A fitted model's guesses for possibly hypothetical materials.

With an ML model of a dielectric-dependent hybrid + spin-orbit coupling, we obtain for the SrZr0.5Hf0.5O3/CaTiO3 heterojunction, (001) orientation, at the in-plane lattice constant of CaHf0.5Sn0.5O3 (remark: this method failed a lab check) a ΔEc (second layer relative to the first layer) of -1.8 eV.

Calculations on the β-Al0.25In0.25Ga1.5O3/β-(Al0.75In0.25)2O3 heterojunction, (010) orientation, at the in-plane lattice constant of β-AlIn0.5Ga0.5O3 with an ML model of a dielectric-dependent hybrid + spin-orbit coupling (remark: this method failed a lab check) yield a ΔEc (second layer relative to the first layer) of 0.8 eV.

Calculations on β-Ga2O3/β-Al1.25Ga0.75O3 on β-Ga2O3(001) with an ML model of a dielectric-dependent hybrid + spin-orbit coupling (remark: this method failed a lab check) yield a ΔEc (second layer relative to the first layer) of 1.1 eV.

With an ML model of a dielectric-dependent hybrid + spin-orbit coupling, we obtain for the BaHf0.75Ti0.25O3/BiLuO3 heterojunction, (001) orientation, at the in-plane lattice constant of PbSnO3 (remark: this method failed a lab check) a ΔEc (second layer relative to the first layer) of 0.4 eV.

Calculations on the BaSnO3/Y0.5Bi0.5ScO3 heterojunction, (001) orientation, at the in-plane lattice constant of SrZr0.5Ti0.5O3 with an ML model of a dielectric-dependent hybrid + spin-orbit coupling (remark: this method failed a lab check) yield a ΔEc (second layer relative to the first layer) of 2.3 eV.

Calculations on the SrZrO3/Ba0.5Sr0.5ZrO3 heterojunction, (001) orientation, at the in-plane lattice constant of Sr0.5Ca0.5ZrO3 with an ML model of a dielectric-dependent hybrid + spin-orbit coupling (remark: this method failed a lab check) yield a ΔEc (second layer relative to the first layer) of -0.3 eV.

With an ML model of a dielectric-dependent hybrid + spin-orbit coupling, we obtain for BaSnO3/PbTiO3 on CaTiO3(001) (remark: this method failed a lab check) a ΔEc (second layer relative to the first layer) of 0.2 eV.

Calculations on the β-(Al0.25Ga0.75)2O3/β-Al0.75In0.25GaO3 heterojunction, (−201) orientation, at the in-plane lattice constant of β-Al1.25In0.5Ga0.25O3 with an ML model of a dielectric-dependent hybrid + spin-orbit coupling (remark: this method failed a lab check) yield a ΔEc (second layer relative to the first layer) of 0.2 eV.

With an ML model of a dielectric-dependent hybrid + spin-orbit coupling, we obtain for the La0.5Bi0.5LuO3/KTa0.5Sb0.5O3 heterojunction, (001) orientation, at the in-plane lattice constant of SrSnO3 (remark: this method failed a lab check) a ΔEc (second layer relative to the first layer) of -0.6 eV.

With an ML model of a dielectric-dependent hybrid + spin-orbit coupling, we obtain for the SrZr0.25Hf0.75O3/YLuO3 heterojunction, (001) orientation, at the in-plane lattice constant of SrTiO3 (remark: this method failed a lab check) a ΔEc (second layer relative to the first layer) of 1.1 eV.

With an ML model of a dielectric-dependent hybrid + spin-orbit coupling, we obtain for the β-(Al0.375Ga0.625)2O3/β-AlIn0.5Ga0.5O3 heterojunction, (001) orientation, at the in-plane lattice constant of β-AlIn0.25Ga0.75O3 (remark: this method failed a lab check) a ΔEc (second layer relative to the first layer) of -0.5 eV.

With an ML model of a dielectric-dependent hybrid + spin-orbit coupling, we obtain for the PbHf0.75Ge0.25O3/YInO3 heterojunction, (001) orientation, at the in-plane lattice constant of Ca0.5Pb0.5SnO3 (remark: this method failed a lab check) a ΔEc (second layer relative to the first layer) of 1.0 eV.